ML-DFT (r2SCAN) predicts that SrCa3Al2 (space group P4mm) has a reflectance (450 nm) of 47 %. ML-DFT (r2SCAN) gives AgLa2 (space group Pnma) a reflectance (450 nm) of 56 %. ML-DFT (r2SCAN) predicts that Ti6P2N (space group C2/m) has a reflectance (450 nm) of 49 %. ML-DFT (r2SCAN) gives Ir2Ti3Ge3 (space group P-62m) a reflectance (450 nm) of 53 %. ML-DFT (r2SCAN) predicts that ZrCo6Ag7Sn2 (space group P4/mmm) has a reflectance (450 nm) of 54 %. ML-DFT (r2SCAN) predicts that MgSc8Ge7Pd4 (space group Pm-3m) has a reflectance (450 nm) of 48 %. ML-DFT (r2SCAN) gives InPt5P (space group P4/mmm) a reflectance (450 nm) of 57 %. ML-DFT (r2SCAN) predicts that Rh2Ag4Ni6GaCa2 (space group Immm) has a reflectance (450 nm) of 55 %.